Machine-learning estimates, not calculations

- HfO2 (Pca21), interstitial H next to interstitial vanadium (V, which isn't a vacancy): ML-HSE06 binding energy Eb for Hᵢ⁺ + vanadiumᵢ⁺ ⇌ (Hᵢ–vanadiumᵢ)²⁺ (positive = bound) -0.01 eV
- 4H-SiC, beryllium–chromium complex (Be_Si–Crᵢ): estimated HSE06 binding energy Eb for Be_Si⁻ + Crᵢ⁺ ⇌ (Be_Si–Crᵢ)⁰ (positive = bound) 3.19 eV